Estimates, from a fitted model

# ML-estimated T_m [K]; ML-estimated formation enthalpy [eV per atom]
Cl4Rb is 377 -0.98
Ga2Na3 is 696 -0.11
GdRh3 is 1838 -0.51
Au2Mg is 1314 -0.43
P-1 As13Sr2 is 913 -0.32
P3Sn2 is 876 -0.13
I4 Br4NRe is 485 -0.26
FeHf is 2116 -0.29
Ba20F7H10NO6S4 is 1298 -2.27
Pnma KCaBr3 is 891 -2.27
Au7Sb is 970 0.01
CaO8Re2 is 948 -2.03
H4S is 132 0.04
SrCu is 877 -0.06
P6_3/mmc AsBaLi is 1451 -1.11
H2K2MnO6Sr2 is 1189 -2.14